La8BiAs3S4 in R3 by ML-r2SCAN+rVV10 → plasma frequency 3.17 eV
Ca-Au-Zn compound Ca2Au2Zn in Immm, orthorhombic by ML-r2SCAN → plasma frequency 5.17 eV
LaGa4As (lanthanum gallium arsenide) in Cmcm, orthorhombic by ML-r2SCAN → plasma frequency 4.24 eV
Ni-Pt-Ca compound Ni5Pt2Ca in I4/mmm, tetragonal by ML-r2SCAN → plasma frequency 4.21 eV
Ba2ZrB8C4 in Pm-3m, cubic by ML-r2SCAN → plasma frequency 3.13 eV
LaNi6Sn4 in P-6m2 by ML-r2SCAN → plasma frequency 3.28 eV
ZrGa26As27 (zirconium gallium arsenide) in F-43m, cubic by ML-r2SCAN → plasma frequency 1.81 eV
Ba3Zn2BPd5 in P4/mmm, tetragonal by ML-r2SCAN → plasma frequency 3.22 eV
HfFeRh4Zn2 in P4/mmm by ML-r2SCAN → plasma frequency 3.24 eV
Fe-Ag compound Fe5Ag2 in Pmmm, orthorhombic by ML-r2SCAN → plasma frequency 5.88 eV
HfCo3Si7 (hafnium cobalt silicide) in R-3c, rhombohedral by ML-r2SCAN → plasma frequency 2.63 eV
Nb-Co-Mo-W compound Nb2Co7Mo6W5 in R-3m, rhombohedral by ML-r2SCAN → plasma frequency 2.47 eV
Sc4Zn3Ge in R-3m by ML-r2SCAN → plasma frequency 3.18 eV
CaAs3 (calcium arsenide) in Pmmn, orthorhombic by ML-r2SCAN → plasma frequency 3.97 eV
Sr-Cd-Co compound Sr3CdCo in Pm-3m, cubic by ML-r2SCAN → plasma frequency 2.63 eV
Ce-Mn-Zn-Sn compound CeMn3Zn6Sn in R3m, rhombohedral by ML-r2SCAN → plasma frequency 2.26 eV
Ba3Sr3Si10 (barium strontium silicide) in P-62c, hexagonal by ML-r2SCAN → plasma frequency 1.95 eV
Sc-Pd-Al compound Sc2PdAl3 in Fmmm, orthorhombic by ML-r2SCAN → plasma frequency 4.03 eV
Mn3Al4Fe9Sn2 in F-43m by ML-r2SCAN → plasma frequency 2.76 eV
Cu3ZrS4 in P-43m by ML-r2SCAN → plasma frequency 1.91 eV
Zr-Rh-Ga compound Zr6RhGa in R-3, rhombohedral by ML-r2SCAN → plasma frequency 2.98 eV
NbRhZn in P63/mmc by ML-r2SCAN → plasma frequency 5.25 eV
Zr-Pd-Cu compound ZrPd7Cu2 in P2_1/m, monoclinic by ML-r2SCAN → plasma frequency 3.58 eV
Cr3Tc6W3C8 (chromium technetium tungsten carbide) in I-42m, tetragonal by ML-r2SCAN → plasma energy in r2SCAN 2.83 eV